{"compound": "Y6Mg5Ge", "space_group": "Cmmm", "method": "ML-DFT (r2SCAN)", "free-carrier plasma frequency [eV]": 2.3}
{"compound": "melt-quenched amorphous manganese-tungsten-boron (52 at.% Mn, 10 at.% W and 38 at.% B)", "method": "ML-DFT (r2SCAN)", "remark": "a learned potential made the glass", "formation energy per atom (E_form) [eV atom⁻¹]": 0.0}
{"compound": "LaGe6Cu6(101) slab", "space_group": "Immm, orthorhombic", "method": "ML-DFT (r2SCAN)", "E_surf [J m-2]": 0.8}
{"compound": "amorphous Sb13Sn10Zr8Ta69", "method": "ML-r²SCAN+rVV10", "remark": "a learned potential made the glass", "dens. [g/cc]": 13.4}
{"compound": "Fd-3m ZrMo2(110) on Fm-3m LiCl(100)", "method": "ML-r²SCAN+rVV10 with HSE06 band edges", "remark": "this method failed a lab check", "electron barrier height [eV]": 2.9}
{"compound": "sodium yttrium sulfate(010) slab", "space_group": "P-1, triclinic", "method": "an ML model of the study of adsorption in HSE06+D4 (starting from r²SCAN's structures)", "H2O adsorption energy (HSE06+D4) [eV]": -1.0}
{"compound": "LaPt7Sb2P2", "space_group": "I4/mmm, tetragonal", "method": "ML-PBEsol+SOC", "electron-phonon resistivity at 300 K [μΩ cm]": 33}
{"compound": "CsTlAs", "space_group": "C2/m", "system": "Cs and Tl on each other's sites, charge: 0", "method": "ML-r²SCAN+rVV10", "antisite pair formation energy (nearby sites) [eV]": 1.2}